Rough figures, taken from calculations and perturbed at random

monoclinic O2Zr in P21/c, Ga_Zr-N_O
functional: approximate HSE
remark: Ga_Zr–N_O(+6) may not be converged
transition level below conduction band (+6/+4): 4.85 eV

alpha-quartz O2Si in P3221, B_Si-Sn_Si
functional: approximate HSE
remark: the host may rearrange around B_Si–Sn_Si(-3); B_Si–Sn_Si(-3) may not be converged
binding energy (positive if they attract) (B_Si(-1) + Sn_Si(-1) + e⁻ → B_Si–Sn_Si(-3)): 0.55 eV

corundum Al2O3, migration of the lithium interstitial, singly positive
functional: approximate r²SCAN
migration barrier (within the (0 0 1) plane): 2.78 eV

diamond-cubic Ge in Fd-3m, In on Ge's site next to In on Ge's site
functional: approximate HSE
binding energy (positive if they attract) (Fermi level at the conduction band's bottom): -0.95 eV

monoclinic HfO2, N_O-Nb_Hf
functional: approximate HSE
remark: N_O–Nb_Hf(+6) may not be converged; N_O(+5) may not be converged
binding energy (positive if they attract) (N_O(+5) + Nb_Hf(+1) → N_O–Nb_Hf(+6)): -0.76 eV

β-Ga2O3, Al_Ga-Mg_Ga
functional: approximate HSE
binding energy (positive if they attract) (Al_Ga(0) + Mg_Ga(0) → Al_Ga–Mg_Ga(0)): -0.35 eV

c-Si, B_Si-V_Si
functional: approximate HSE
binding energy (positive if they attract) (between neutral defects): 0.91 eV

wurtzite GaN in P63mc, As_N-V_N
functional: approximate HSE
binding energy (positive if they attract) (between neutral defects): 0.58 eV

4H-CSi in P63mc, B_C-C_i
functional: approximate HSE
remark: B_C–C_i(+2) has rearranged away from the named sites; B_C–C_i(+1) has rearranged away from the named sites
transition level above valence band (+2/+1): 1.24 eV

3C-GaP, Te_P-H_i
functional: approximate HSE
remark: Te_P–H_i(+2) is lower with its parts further apart
binding energy (positive if they attract) (Fermi level at the valence band's top): -0.95 eV

wurtzite AlN, Ge_Al-V_Al
functional: approximate HSE
remark: v_Al can rearrange into a lower defect
binding energy (positive if they attract) (Ge_Al(+1) + v_Al(-3) → Ge_Al–v_Al(-2)): 1.22 eV

beta-N4Si3, Si_N-V_N
functional: approximate HSE
binding energy (positive if they attract) (Si_N(-1) + v_N(-2) → Si_N–v_N(-3)): 1.04 eV